# Machine-learning estimates for known or invented materials

ML-r2SCAN run on Rh-Pd-Ga compound Rh₃PdGa₄ (Pmmm), (010) slab finished: Ead of H using r²SCAN = -0.20 eV
ML-RPBE run on barium manganese oxide (Ba₄Mn₃O₉) (P321), (0001) slab finished: ΔE_OH* (RPBE) = -0.33 eV
ML-RPBE run on zinc aluminum oxide (ZnAl₃O₅) (P-1), (111) slab finished: ΔE_O (RPBE) = -0.06 eV
ML-RPBE run on Ta-Co compound TaCo₂ (P6₂22), (10-13) slab finished: ΔE_Cl (RPBE) = -1.89 eV